Estimates from a network trained on simulations for known or invented materials.

Calculations on Mg₀.₅Cd₀.₅Te/Cd₀.₈₇₅Hg₀.₁₂₅Te on a (110) CdTe substrate with ML-HSE06+SOC (remark: this method failed a lab check) yield a CBO (Hg₀.₁₂₅Cd₀.₈₇₅Te − Cd₀.₅Mg₀.₅Te) of -0.61 eV. Calculations on MgS/In0.125Al0.125Ga0.75As0.8125Sb0.1875 on GaAs(001) with ML-HSE06+SOC (remark: this method failed a lab check) yield a CBO (In₀.₁₂₅Al₀.₁₂₅Ga₀.₇₅As₀.₈₁₂₅Sb₀.₁₈₇₅ − MgS) of -0.49 eV.